Wherever a method is named below, the value is a machine-learned estimate of what it would give, not a calculation or measurement. Some random noise has been added.

Checked the ML-estimated HSE06 cluster binding energy (isolated neutral vacancy and dopants minus the neutral cluster) for the N2SbV cluster in germanium and got about 4.7 eV.
The ML-estimated HSE06 functional places the stepwise interstitial binding energy for the complex formed when the Sc_i defect joins a vacancy with one Se on neighbouring lattice sites in silicon (remark: all defects neutral) at 3.48 eV.
For a system consisting of a monovacancy with two As and one Ga substituted in its first shell in Si, the ML-estimated HSE06 full dissociation energy (cost of separating the cluster into a vacancy and individual dopants, all neutral) is 4.6 eV.
Note that the ML-estimated HSE06 complex binding energy (sum of the two neutral formation energies minus that of the neutral pair) for an extra B atom between lattice sites directly beside Sc at a site normally held by Si in Si is about 4.2 eV.
The ML-estimated HSE06 value of the binding energy (drop in energy from two distant neutral defects to one neutral pair) for substitutional La on the Si site and Zn occupying one Si site on neighbouring sites in SiGe, ordered as zinc blende (the real alloy is random) is about 1.2 eV.
The short answer is that the ML-estimated HSE06 binding energy for the nearest-neighbour pair of an extra Zr atom between lattice sites and an extra Ta atom between lattice sites in germanium (remark: all defects neutral) is 1.7 eV.
The value we adopt for the ML-estimated HSE06 binding energy (cost of moving the two defects far apart, all species neutral) of a single C atom replacing Si directly beside Ru at an interstitial site in SiGe (F-43m) is 0.46 eV.
For the defect-pair binding energy for Ta occupying one Si site and the Cu interstitial on neighbouring sites in SiGe, ordered as zinc blende (the real alloy is random) (remark: all defects neutral), the ML-estimated HSE06 value is 0.9 eV.
For a system consisting of the O-on-Ge substitution immediately neighbouring a single S interstitial in SiGe (F-43m) (remark: all defects neutral), the ML-estimated HSE06 defect-pair binding energy is 3.1 eV.
Turning to O at an interstitial site paired with a single Cu atom replacing Ge at nearest-neighbour distance in SiGe, ordered as zinc blende (the real alloy is random), the ML-estimated HSE06 neutral-pair binding energy (positive when the pair is more stable than its separate neutral parts) amounts to 0.70 eV.
Our ML-estimated HSE06 estimate of the complex binding energy (sum of the two neutral formation energies minus that of the neutral pair) for the P-on-Ge substitution and a single Pd interstitial side by side in SiGe, ordered as zinc blende (the real alloy is random) is about 0.60 eV.
ML-estimated HSE06 predicts the binding energy (energy released when two neutral defects form a neutral pair) for an extra W atom between lattice sites and a single P atom replacing Ge in adjacent positions in the SiGe lattice to be 0.4 eV.
Property: interstitial trapping energy (energy before capture minus energy after, neutral charge states throughout); system: the Ta_i defect attached to a dopant-vacancy complex of composition Sn4V in Ge; ML-estimated HSE06 value: 2.0 eV.
When SiGe (F-43m) with a single Se atom replacing Si sitting right next to the N-on-Si substitution is treated with ML-estimated HSE06, the neutral complex binding energy is about 1.1 eV.
Method: ML-estimated HSE06; property: binding energy of the added interstitial; structure: a vacancy whose nearest neighbours include four S in germanium with interstitial vanadium attached (remark: all defects neutral); value: about 2.2 eV.
The table lists the ML-estimated HSE06 neutral-state binding energy for the 1NN complex of an interstitial H atom with Ba at a site normally held by Si in Si (Fd-3m) as about 2.43 eV.
Applied to one Sc atom in an interstitial position and interstitial Cl side by side in Si, ML-estimated HSE06 gives the pairing energy (isolated neutral defects minus neutral pair, positive if bound) as 1.4 eV.
